ML-r²SCAN gives Al2PtRh2Ta3Sb (001) (I-4m2, No. 119) a surface energy of 2.3 J/m².